Surrogate-model predictions

According to ML-predicted r²SCAN+rVV10, Cc Cu2SiS3(010) on Fm-3m KI(110) has a work of interfacial separation of 0.41 J m⁻².
At the ML-predicted r²SCAN+rVV10 level, the hexagonal SrAg5(0001)/trigonal MgBe2N2(0001) interface (remark: this method failed a lab check: work of separation) shows a work of interfacial separation of 0.95 J m⁻².
According to ML-predicted r²SCAN+rVV10, the rhombohedral BiI3(01-12)/α-SrTa2O6(100) interface has a work of interfacial separation of 0.43 J m⁻².
According to ML-predicted r²SCAN+rVV10, the cubic TiIr3(100)/monoclinic Hf2Te(100) interface has a work of interfacial separation of 3.76 J m⁻².
According to ML-predicted r²SCAN+rVV10, the trigonal Se(10-10)/tetragonal ZnGeAs2(110) interface has a work of interfacial separation of 0.32 J m⁻².
According to ML-predicted r²SCAN+rVV10, the hexagonal PdTe(10-10)/cubic AlAs(100) interface (remark: this method failed a lab check: work of separation) has a work of interfacial separation of 1.52 J m⁻².
According to ML-predicted r²SCAN+rVV10, P6/mmm TaB2(10-11) on P-6m2 WN(10-10) has a work of interfacial separation of 1.8 J m⁻².
At the ML-predicted r²SCAN+rVV10 level, Os(0001) on Mg-ended KMgF3(001) (cubic perovskite structure) (remark: this method failed a lab check: a work of adhesion's change between two substrates) shows a work of separation (WoS) of 0.59 J m⁻².
According to ML-predicted r²SCAN+rVV10, the hexagonal Zn(0001)/orthorhombic IrGe(011) interface has a work of interfacial separation of 1.91 J m⁻².
At the ML-predicted r²SCAN+rVV10 level, the delafossite PtCoO2(0001)/CdSb-type ZnAs(001) interface (remark: this method failed a lab check: work of separation) shows a work of interfacial separation of 3.63 J m⁻².
According to ML-predicted r²SCAN+rVV10, the trigonal Sb2Te(0001)/hexagonal Nb2GaC(0001) interface has a work of interfacial separation of 2.09 J m⁻².
At the ML-predicted r²SCAN+rVV10 level, P21/c Sr2B2O5(001) on R-3m KLaO2(10-14) shows a work of interfacial separation of 0.93 J m⁻².